Task: estimate the ML-r2SCAN shifted to the HSE06 gap result for Sr2BaV2O8 (No. 166).
Answer: n_c(589 nm) 2.01

Q: What does ML-r2SCAN+rVV10 shifted to the HSE06 gap give for Sr2MnGaS5 (Cmc21)?
A: The n_c(589 nm) is 2.45.

Q: What does ML-r2SCAN+rVV10 shifted to the HSE06 gap give for CsAgPuCl6 (No. 163)?
A: The n_c(589 nm) is 1.78.

Task: estimate the ML-r2SCAN shifted to the HSE06 gap result for BaAgScF6 (No. 102).
Answer: n_c(589 nm) 1.53

Task: estimate the ML-r2SCAN+U shifted to the HSE06 gap result for SrOsF6 (No. 13).
Answer: n_c(589 nm) 1.64

Task: estimate the ML-r2SCAN+rVV10 shifted to the HSE06 gap result for LaMgGeCl (No. 13).
Answer: n_c(589 nm) 4.10

Q: What does ML-r2SCAN+rVV10 shifted to the HSE06 gap give for Cs2SnPaCl8 (No. 47)?
A: The n_c(589 nm) is 1.79.

Q: What does ML-r2SCAN shifted to the HSE06 gap give for Ba(HF2)2 (No. 70)?
A: The n_c(589 nm) is 1.41.

Task: estimate the ML-r2SCAN shifted to the HSE06 gap result for Ca2ZnP2 (No. 72).
Answer: n_c(589 nm) 3.38

Q: What does ML-r2SCAN+U shifted to the HSE06 gap give for FeCoSb4HO10 (Pmc21)?
A: The n_c(589 nm) is 2.22.

Task: estimate the ML-r2SCAN+U shifted to the HSE06 gap result for Ni4Ta2O9 (No. 9).
Answer: n_c(589 nm) 2.15

Q: What does ML-r2SCAN shifted to the HSE06 gap give for Sr2PaS3N (Immm)?
A: The n_c(589 nm) is 2.46.

Q: What does ML-r2SCAN+rVV10 shifted to the HSE06 gap give for GdOI (No. 72)?
A: The n_c(589 nm) is 2.12.

Q: What does ML-r2SCAN shifted to the HSE06 gap + SOC give for AgInGeSe4 (I-4)?
A: The n_c(589 nm) is 3.18.

Task: estimate the ML-r2SCAN shifted to the HSE06 gap result for Mg2MnSc2S6 (No. 12).
Answer: n_c(589 nm) 2.64

Task: estimate the ML-r2SCAN shifted to the HSE06 gap result for ScBi2O4I (No. 123).
Answer: n_c(589 nm) 2.56